Surrogate-model predictions

formula, theory, remark, work of separation W_sep [J m-2]
Pm-3n V3Ge(111) on P-3m1 NiTe2(0001), ML-predicted r2SCAN+rVV10, -, 2.95
α-CaF2(110)/monoclinic Ga2Se3(010) stack, ML-predicted r2SCAN+rVV10, -, 0.8
Pm-3m NiAl(111) on F-43m AlAs(111)A, ML-predicted r2SCAN+rVV10, this method failed a lab check: work of separation, 2.56
Im-3m W(110) on Pm-3m TiIr3(110), ML-predicted r2SCAN+rVV10, -, 5.8
orthorhombic PtSi(011)/orthorhombic Ti9Se2(010) stack, ML-predicted r2SCAN+rVV10, -, 2.27
P63/mmc AuSn(0001) on Pm-3m TiRe(110), ML-predicted r2SCAN+rVV10, -, 3.37
monoclinic NbTe2(20-1)/monoclinic TaS3(10-1) stack, ML-predicted r2SCAN+rVV10, -, 0.27
I4/mcm CuAl2(211) on F-43m HfPdSn(110), ML-predicted r2SCAN+rVV10, this method failed a lab check: work of separation, 2.66
orthorhombic CoGe2(110)/tetragonal CuGaSe2(101) stack, ML-predicted r2SCAN+rVV10, this method failed a lab check: work of separation, 1.4
Ca(001) on Ga2O3(010) (β-gallia structure), ML-predicted r2SCAN+rVV10, this method failed a lab check: a work of adhesion's change between two substrates, 3.06
monoclinic Co2Al9(101)/cubic Mo3Ga(111) stack, ML-predicted r2SCAN+rVV10, -, 4.31
Na(110)/PbWO4(001), ML-predicted r2SCAN+rVV10, this method failed a lab check: a work of adhesion's change between two substrates, 0.8
Pnma Pt3Ge2(001) on Pnnm Bi2O2S(110), ML-predicted r2SCAN+rVV10, this method failed a lab check: work of separation, 0.87
La(111)/NiGe(210), ML-predicted r2SCAN+rVV10, "this method has passed no lab check, and failed one on pairs that react", 2.95
A15 Nb3Au(111)/cubic Fe(111) stack, ML-predicted r2SCAN+rVV10, -, 5.47
tetragonal Ba2PbO4(001)/rhombohedral SrCN2(01-12) stack, ML-predicted r2SCAN+rVV10, -, 0.61
B2 TbZn(111)/cubic HfC(100) stack, ML-predicted r2SCAN+rVV10, -, 2.19
orthorhombic PdSi(111)/fcc Cu(100) stack, ML-predicted r2SCAN+rVV10, -, 2.97
pyrite-type PdSb2(111)/MgCu2-type YPt2(111) stack, ML-predicted r2SCAN+rVV10, -, 2.89
Ce(111)/SrVO3(110), ML-predicted r2SCAN+rVV10, "this method has passed no lab check, and failed one on pairs that react", 2.66
F-43m InAs(110) on P42/mnm MgF2(110), ML-predicted r2SCAN+rVV10, -, 0.3
B2 NdHg(111)/monoclinic NbAs2(20-1) stack, ML-predicted r2SCAN+rVV10, -, 2.22
Td-TaIrTe4(001)/cubic RuAl(111) stack, ML-predicted r2SCAN+rVV10, -, 1.88
P4/mmm PdHg(110) on I4/mmm Gd2BiO2(101), ML-predicted r2SCAN+rVV10, -, 1.12
CsCl-type TiRe(100)/hexagonal Mg(0001) stack, ML-predicted r2SCAN+rVV10, -, 3.27
delafossite PtCoO2(0001)/cubic SrHg(111) stack, ML-predicted r2SCAN+rVV10, -, 3.56
cubic LaPd3(110)/hexagonal NbN(10-10) stack, ML-predicted r2SCAN+rVV10, -, 2.32
bcc Cs(110)/orthorhombic LaYO3(100) stack, ML-predicted r2SCAN+rVV10, this method failed a lab check: work of separation, 0.34
monoclinic MoO2(10-1)/chalcopyrite CaGeN2(100) stack, ML-predicted r2SCAN+rVV10, this method failed a lab check: work of separation, 2.19
hexagonal Re(0001)/loellingite FeAs2(010) stack, ML-predicted r2SCAN+rVV10, this method failed a lab check: work of separation, 2.63
Fd-3m LaNi2(110) on Ia-3 Dy2O3(110), ML-predicted r2SCAN+rVV10, this method failed a lab check: work of separation, 1.97
Fm-3m YN(100) on Fm-3m CaTe(100), ML-predicted r2SCAN+rVV10, -, 0.49